tetragonal LiNa$_2$IrO$_6$ (I4/m, #87), neutral vacant O site by ML-r²SCAN → change of the net moment by a vacancy 0.07 μB
cubic MgHfIrPd (F$\bar{4}$3m, #216), neutral vacant Ir site by ML-r²SCAN → change of the net moment by a vacancy 0.00 μB
monoclinic MgNi$_7$Al$_{16}$O$_{32}$ (Cm, #8), neutral vacant O site by ML-r2SCAN+U+rVV10 → change of the net moment by a vacancy 0.00 μB
monoclinic Zn$_3$TeS$_2$ (Cc, #9), neutral vacant Zn site by ML-r2SCAN+rVV10 → change of the net moment by a vacancy 0.01 μB